A fitted model's guesses for materials that may not exist (not simulated directly)

Ir(111) on Ti5Si3(10−10) (Mn5Si3 structure) | ML-r2SCAN+rVV10 (remark: this method failed a lab check) | work of separation: 5.3 J/m²
Nb3Te/Si (100) contact | ML-r2SCAN | interface energy: 0.6 J/m²
amorphous 90TeO2-10MgO (mol%) | ML-r2SCAN (remark: a learned potential made the glass) | predicted gap with tail states: 2.3 eV
LaAlxIn1−xO3 (x = 0.25)/YInO3, pseudomorphic on Ba0.5Pb0.5TiO3(001) | an ML model of a dielectric-dependent hybrid+SOC (remark: this method failed a lab check) | hole barrier from the first layer into the second: 0.1 eV
Ca2Ge2Pd11Pt3Rh3 (P1, No. 1) | ML-r2SCAN | bulk modulus: 161 GPa
AlNOH4 (Cmcm) | ML-r2SCAN+rVV10 | energy of formation: -1.0 eV per atom
Ag2CdGeTe2Se2 (C2), In on Cd's site | ML-DD-RSH-CAM (remark: further charges may be stable) | transition level above valence band (+1/0): 1.0 eV
MgAlCN3 (Cc, No. 9) | ML-r2SCAN | electronic permittivity by r2SCAN: 3.7